Wherever a method is named below, the value is a machine-learned estimate of what it would give, not a calculation or measurement. Some random noise has been added.

With exchange and correlation described by ML-r2SCAN, the relaxed work of separation for the Cu(001)-on-CoSi(110) (FeSi structure) interface carrying 12.9 atoms of Mn per square nanometre (remark: not checked against measurements) is 3.3 J/m2.
Modelling NiAl(110)/N-ended ε-Fe2N-type Ta2N(-12-11) with a sheet density of 8.8e14 B atoms per cm² between film and substrate (remark: not checked against measurements) with ML-r2SCAN, one finds that the relaxed work of separation (cost per unit area of detaching the film, with the impurity on the more favourable face) is about 3.14 J/m².
System: a layer of Mo(110) on a substrate of V-ended V3Si(001) (A15 structure) with 1.1e15 atoms/cm² of O sandwiched between them (remark: this method has passed no lab check, and failed one on pairs that react); functional: ML-r2SCAN+rVV10; work of adhesion (energy per area to part the interface into relaxed surfaces, leaving the impurity where the energy is lower): 2.7 J/m2.
Our ML-r2SCAN+rVV10 estimate of the work of separation (relaxed, with the impurity staying on whichever surface gives the lower energy) for Pt(001) deposited over a sheet density of 8.4e14 N atoms per cm² on scheelite-type SrMoO4(112) (remark: this method failed a lab check: a work of adhesion's change between two substrates) is 0.5 J/m2.
For the In(101)/fluorite-type BaF2(111) interface after the addition of 1.1e15 atoms/cm² of Ti (remark: this method failed a lab check: a work of adhesion's change between two substrates), the relaxed film-substrate work of separation at the ML-r2SCAN+rVV10 level of theory is 1.37 J/m2.
System: Au(001) deposited over H at a coverage of 1.00 ML on Si-ended FeSi-type CoSi(111) (remark: this method has passed no lab check, and failed one on pairs that react); functional: ML-r2SCAN+rVV10; interfacial work of separation (both surfaces relaxed, impurity retained by the one that binds it more strongly): 1.30 J/m2.
Within ML-r2SCAN, the relaxed separation energy per unit area for Pt(111) in contact with andalusite-type Al2SiO5(001) across an interface containing Cl impurities at 4.1e14 cm⁻² (remark: not checked against measurements) comes to about 0.27 J/m².
We report the ML-r2SCAN+rVV10 relaxed separation work (lower of the values for leaving the impurity on the film or on the substrate) for Mg(0001) on Ti2N(111) (anti-rutile structure) with 1/3 ML of Cr trapped beneath the film (remark: this method has passed no lab check, and failed one on pairs that react) as 2.0 J/m2.
If ML-r2SCAN is used for Al(111) in contact with Nb-ended NbB2(0001) (aluminium diboride structure) across an interface containing 0.44 ML of O (remark: not checked against measurements), the resulting work of adhesion (energy per area to part the interface into relaxed surfaces, leaving the impurity where the energy is lower) is about 1.71 J/m2.
The work of separation (relaxed, with the impurity staying on whichever surface gives the lower energy) for the interface between Pd(111) and rock salt-type CaO(110) containing 0.20 ML of C (remark: not checked against measurements), according to ML-r2SCAN, is 1.9 J/m².
The ML-r2SCAN+rVV10 prediction for the relaxed separation work of AgMg(110)/LaScO3(100) (orthorhombic perovskite structure) with 5.5e14 Cl atoms per square centimetre between film and substrate (remark: this method failed a lab check: a work of adhesion's change between two substrates) is 0.94 J/m2.
